Surrogate-model predictions

When the Cl_C-Fe_C pair in diamond is calculated with estimated HSE06 (remark: shallow levels aren't counted), the E(+2/+1) − E_VBM is 1.65 eV.

We ran ML-predicted HSE06 on Al on Ge's site next to interstitial Ni in quartz-type GeO2 (remark: shallow levels aren't counted) and found that its transition level above valence band (0/-1) is 3.81 eV.

We ran surrogate HSE06 on interstitial Be next to interstitial Na in Hf0.5Zr0.5O2 in hafnia's polar orthorhombic form, with Hf and Zr in alternate (001) planes (remark: shallow levels aren't counted) and found that its thermodynamic charge transition level (-1/-2) from the valence band is 5.41 eV.

When the Ag_Si-Na_i complex in 4H-SiC (space group P63mc) is calculated with ML-HSE06 (remark: shallow levels aren't counted), the +1/0 ionization level above the VBM is 0.42 eV.